| compound | space group | case | method | remark | result |
|---|---|---|---|---|---|
| Co8Os5W3Al31 | Pmm2, #25 | - | ML-r²SCAN | - | estimated band gap 0.00 eV |
| rubidium trisulfide (110) [Cmc21]/Ba2NF(0001) [R-3m] interface | - | - | ML-r²SCAN+rVV10 | this method failed a lab check | work of separation 0.49 J/m² |
| CuAl3O5 | P63/mmc, #194 | - | ML-HSE06 | - | electronic permittivity 3.44 |
| amorphous germanium-arsenic-selenium (11 at.% Ge, 43 at.% As and 46 at.% Se) | - | - | ML-r²SCAN+rVV10 | a learned potential made the glass | Young's modulus 17.7 GPa |
| Pd2Ge on aluminum nitride (000-1) | - | - | ML-r²SCAN with HSE06 band edges | this method failed a lab check | electron barrier 3.66 eV |
| MgS0.3125Te0.6875/Hg0.5Zn0.5Te on In0.6875Al0.3125Sb(110) | - | - | ML-HSE06 + SOC | this method failed a lab check | electron barrier from the first layer into the second -0.89 eV |
| V4P3 | Cmcm, #63 | P–V antisite pair, charge: 0 | ML-r²SCAN | - | energy to exchange two nearby atoms 4.97 eV |
| Ba3Mg2F7 | R-3m, #166 | - | ML-r²SCAN | - | shear modulus 30.9 GPa |
| tantalum trialuminide on aluminum antimonide (001) | - | - | ML-r²SCAN | - | interface energy 1.39 J/m² |
| K2RbTe2As3SeO18 | Pmm2 | - | ML-r²SCAN | - | formation energy -1.34 eV per atom |
| Rh alloyed with C (T = 900 K) | - | - | ML-r²SCAN | - | free energy of segregation to grain boundaries -0.72 eV |
| film of titanium nitride (001) on rock salt-structured barium oxide (001) | - | - | ML-r²SCAN+rVV10 | this method failed a lab check | work of separation 0.73 J/m² |
| Ba2PtZn6 | P-3m1 | (0001) surface | ML-r²SCAN | - | surface energy 0.59 J/m² |
| yttrium(0001)–single-layer molybdenum diselenide interface | - | - | ML-r²SCAN+rVV10 | - | unrelaxed work of separation 2.04 J/m² |
| La3TaO7(001) [Cmcm]/cadmium selenide (11-20) [P63mc] heterojunction | - | - | ML-r²SCAN+rVV10 with HSE06 band edges | - | valence offset (film less substrate) -1.30 eV |
| GeS | Cmcm | - | ML-r²SCAN+rVV10 | - | formation energy -0.23 eV per atom |
| Li3TaO4 | I-43m, #217 | - | ML-r²SCAN | - | mean linear thermal expansion at 300 K 18.7 ppm/K |
| Y2Pt5Ga12 | R-3m, #166 | - | ML-r²SCAN | - | plasma frequency 3.45 eV |
| monolayer GaSe on As(0001) | - | - | ML-r²SCAN+rVV10 | - | unrelaxed work of separation 0.24 J/m² |
| amorphous SiO2/HfO2 with an oxide layer of 50% Ge and 50% Sr | - | - | ML-r²SCAN | a learned potential made the glass; this method failed a lab check; the HfO2 is largely crystalline | threshold shift -0.633 V |
| I41/a SrMoO4(001) on Fm-3m CsF(100), fit 2 | - | - | ML-r²SCAN+rVV10 with HSE06 band edges | - | valence offset (film less substrate) 0.60 eV |
| K2CN2 | R-3m, #166 | at 300 K | ML-r²SCAN+rVV10 | - | isotopically pure lattice thermal conductivity 2.89 W/(m K) |
| Cs4Nb2Cu2Te7Se | Fddd, #70 | - | ML-r²SCAN | - | mean electron effective mass 2.06 electron masses |
| a-Si28.4Ta5O61.3N5.3 | - | - | ML-HSE06 | a learned potential made the glass | estimated gap with tail states 4.16 eV |
| MnGa2AsSe2 | I-4m2, #119 | V_Mn defect | ML-HSE06 | further charges may be stable | transition level above valence band (0/-1) 0.47 eV |
| Ba2TeO5 | C2/c | - | ML-r²SCAN | - | static dielectric constant 15.3 |
| TeY3Fe | Pm-3m, #221 | - | ML-r²SCAN | - | plasma frequency 2.79 eV |
| Lu2Mg4Se5S2 | P3m1, #156 | H_i defect | ML-HSE06 | further charges may be stable | transition level above valence band (+1/0) 1.47 eV |
| ZnIn5 | C2/m, #12 | - | ML-HSE06 | - | estimated band gap 0.00 eV |
| ScGaSn2 | P4/mmm | - | ML-r²SCAN | - | estimated band gap 0.00 eV |
| SrNiPd3O8 | P1 | - | ML-r²SCAN | - | formation energy -1.09 eV per atom |
| amorphous gallium-arsenic-tellurium-sulfur (9 at.% Ga, 22 at.% As, 13 at.% Te and 56 at.% S) | - | - | ML-HSE06 | a learned potential made the glass | estimated gap without tail states 1.96 eV |